Estimates for ideal, clean interfaces

surrogate r²SCAN+rVV10 predicts that the Fm-3m Ac (111)/R-3 Mo3Te4 (01-12) interface has an interfacial work of separation of 1.7 J/m². surrogate r²SCAN+rVV10 predicts that the Pm-3m TiTc (111)/Pm-3n Nb3Sn (100) interface has an interfacial work of separation of 5.02 J/m². surrogate r²SCAN+rVV10 gives Ibam SiSe2(100) on I41/amd BaCu2O2(100) an interfacial work of separation of 0.41 J/m². surrogate r²SCAN+rVV10 predicts that the F-43m InAs (111)A/R-3m TlBiS2 (01-12) interface has an interfacial work of separation of 1.14 J/m². surrogate r²SCAN+rVV10 predicts that the P21/m ZrTe3 (10-1)/Pnma LaLuO3 (100) interface (remark: this method failed a lab check: work of separation) has an interfacial work of separation of 0.92 J/m². surrogate r²SCAN+rVV10 gives the I4/mcm Hf2Si (001)/I4/mmm Ca4Sb2O (001) interface (remark: this method failed a lab check: work of separation) an interfacial work of separation of 1.61 J/m². surrogate r²SCAN+rVV10 predicts that Fm-3m CsF(100) on Fd-3m CoAl2O4(100) has an interfacial work of separation of 1.03 J/m². surrogate r²SCAN+rVV10 predicts that Fm-3m TbAs(100) on I-42d CdSnP2(100) (remark: this method failed a lab check: work of separation) has an interfacial work of separation of 0.69 J/m². surrogate r²SCAN+rVV10 predicts that the P-6m2 TaN (10-10)/R-3m Ba2NF (0001) interface (remark: this method failed a lab check: work of separation) has an interfacial work of separation of 0.98 J/m². surrogate r²SCAN+rVV10 predicts that Pnma PbBr2(001) on F-43m GaAs(111)A has an interfacial work of separation of 0.35 J/m². surrogate r²SCAN+rVV10 predicts that the C2/m Ta2Te3 (20-1)/Fm-3m PrN (100) interface (remark: this method failed a lab check: work of separation) has an interfacial work of separation of 0.61 J/m². surrogate r²SCAN+rVV10 predicts that the Fm-3m Ir (110)/P63/mmc LiO (0001) interface (remark: this method failed a lab check: work of separation) has an interfacial work of separation of 1.19 J/m². surrogate r²SCAN+rVV10 gives Ce(111) on TaB(111) (CrB structure) (remark: this method has passed no lab check, and failed one on pairs that react) an interfacial work of separation of 3.6 J/m². surrogate r²SCAN+rVV10 gives the P63/mmc Ta4AlC3 (0001)/P21/m MoTe2 (001) interface an interfacial work of separation of 1.74 J/m². surrogate r²SCAN+rVV10 predicts that Pbam Ru5Si3(110) on Pnma Sb2Se3(100) (remark: this method failed a lab check: work of separation) has an interfacial work of separation of 2.22 J/m². surrogate r²SCAN+rVV10 gives the Pm-3m Ni3Ge (111)/R-3m KErTe2 (10-14) interface (remark: this method failed a lab check: work of separation) an interfacial work of separation of 1.24 J/m². surrogate r²SCAN+rVV10 predicts that the Pm-3m HfIr3 (100)/I-42d ZnSnP2 (110) interface (remark: this method failed a lab check: work of separation) has an interfacial work of separation of 3.84 J/m². surrogate r²SCAN+rVV10 gives the Pbam Ru5Si3 (110)/Cmc21 Sr2Nb2O7 (010) interface (remark: this method failed a lab check: work of separation) an interfacial work of separation of 1.41 J/m². surrogate r²SCAN+rVV10 gives the F-43m CdS (110)/I-42d CdSnP2 (110) interface an interfacial work of separation of 1.3 J/m². surrogate r²SCAN+rVV10 gives the P63/mmc Ti (10-11)/P63/mmc Zr (0001) interface an interfacial work of separation of 3.88 J/m². surrogate r²SCAN+rVV10 gives the Cmcm VB (111)/R-3m MoB2 (10-11) interface an interfacial work of separation of 4.99 J/m². surrogate r²SCAN+rVV10 predicts that the Pm-3m Ba3SnO (110)/I-42d CuInS2 (110) interface (remark: this method failed a lab check: work of separation) has an interfacial work of separation of 1.36 J/m². surrogate r²SCAN+rVV10 gives I4/mmm MoSi2(001) on Fm-3m PrH2(110) an interfacial work of separation of 2.05 J/m². surrogate r²SCAN+rVV10 predicts that the P63/mmc NiSb (0001)/I41md TaAs (103) interface has an interfacial work of separation of 2.86 J/m².